# Learned estimates of DFT results for real and hypothetical materials (not simulated directly)

ML-DFT-r2SCAN run on Ti4WCo3 in P4/mmm finished: reflectance (dip in reflectance) = 51 %
ML-DFT-r2SCAN run on La2MgSnC in P4/mmm finished: reflectance (dip in reflectance) = 42 %
ML-DFT-r2SCAN run on LaMgAuSi3 in Fmmm finished: reflectance (dip in reflectance) = 47 %
ML-DFT-r2SCAN run on CsMo3S3 in Cmcm finished: reflectance (dip in reflectance) = 34 %
ML-DFT-r2SCAN run on Ga4Pd2Ag in I-42d finished: reflectance (dip in reflectance) = 60 %
ML-DFT-r2SCAN run on Mg3IrAl3Pd2 in P-62m finished: reflectance (dip in reflectance) = 45 %
ML-DFT-r2SCAN run on SrLa2Ga6 in P6/mmm finished: reflectance (dip in reflectance) = 39 %
ML-DFT-r2SCAN run on La3Al14Ge3Pt8 in P-6m2 finished: reflectance (dip in reflectance) = 40 %
ML-DFT-r2SCAN run on Sc4AlRh3 in P3m1 finished: reflectance (dip in reflectance) = 38 %
ML-DFT-r2SCAN run on Ca3Zr6Co4Pt9Rh2 in P4/mmm finished: reflectance (dip in reflectance) = 49 %
ML-DFT-r2SCAN run on Hf3FePd in Cmcm finished: reflectance (dip in reflectance) = 47 %
ML-DFT-r2SCAN run on Sc2Zn4SeN3 in Pmmm finished: reflectance (dip in reflectance) = 23 %
ML-DFT-r2SCAN run on Ba2NiAg3Sn4 in P-4m2 finished: reflectance (dip in reflectance) = 37 %
ML-DFT-r2SCAN run on VCoGa in P-62m finished: reflectance (dip in reflectance) = 55 %
ML-DFT-r2SCAN run on Ba2Ga2Bi3 in C2/m finished: reflectance (dip in reflectance) = 43 %
ML-DFT-r2SCAN run on Zr7Be3Co3Sn2 in R-3m finished: reflectance (dip in reflectance) = 48 %